Ba2Mo3O8 [Fdd2], temperature: 300; ML-r2SCAN; average lattice thermal conductivity κL at 300 K without isotope scattering (Boltzmann transport equation, r2SCAN) 3.8 W m⁻¹ K⁻¹
ordered SnTe0.25Se0.75 [P2_1], temperature: 300 K; ML-r2SCAN+rVV10; isotopically pure κph 1.12 W m⁻¹ K⁻¹
CaCd4Se5 [P4/nnc]; ML-r2SCAN+rVV10; average lattice thermal conductivity κL at 300 K without isotope scattering (Boltzmann transport equation, r2SCAN) 2.00 W m⁻¹ K⁻¹
Ba3Bi4B2O12 [Imma]; ML-r2SCAN; average lattice thermal conductivity κL at 300 K without isotope scattering (Boltzmann transport equation, r2SCAN) 0.99 W m⁻¹ K⁻¹